Estimates, from a fitted model

For each compound: ML-estimated in-plane lattice constant [nm]; ML-estimated Debye temperature [K]
cubic GdRh₃C₀.₇₁B₀.₂₉ (Pm3̄m): 0.418 320
MgP2 (P43212): 0.570 406
cubic PrIr₂In₂₀ (Fd3̄m): 1.22 188
hexagonal Zr₀.₂₁Rh₀.₇₉ (P6₃/mmc): 0.502 390
cubic CoCrNiOSn (Pm3̄m): 0.396 311
rhombohedral Na₀.₉₉Fe₀.₈Ni₀.₂O₂ (R3̄m): 0.354 527
hexagonal BaYbAs₂ (P6̄2m): 0.68 208
CsCa0.98Tm0.02Br1.69Cl1.31 (Pm-3m): 0.530 182
rhombohedral Y₂Si (R3̄m): 0.483 335
GeSbSe3 (R-3): 0.67 198
Ce0.8Hf0.2 (Fm-3m): 0.72 141
tetragonal Sr₂CuTe₀.₉₁W₀.₀₉O₆ (I4/m): 0.541 391
hexagonal ZrNbAl (P6₃/mmc): 0.514 348
rhombohedral Nb₆Ni (R3̄m): 0.461 302
cubic SrRh₁.₈Co₀.₂ (Fd3̄m): 0.83 240
cubic LaGaPt₂ (Fm3̄m): 0.517 200
tetragonal GdGa₂Fe₂C (I4/mmm): 0.428 362
tetragonal Ca₂CuP₂ (I4/mmm): 0.415 386
tetragonal Gd₀.₇₃Yb₀.₀₂Tb₀.₀₈Er₀.₀₂Ho₀.₁₅VO₄ (I4₁/amd): 0.73 398
tetragonal CuH₂Sr₂Cl₃O₂ (I4₁/acd): 0.86 257
InPt2 (P63/mmc): 0.504 230
cubic LaCl₁₃ (Fm3̄c): 1.17 148
rhombohedral Ti₅Sn₂C₃ (R3̄m): 0.310 559
tetragonal CeRhSb₃ (I4mm): 0.621 234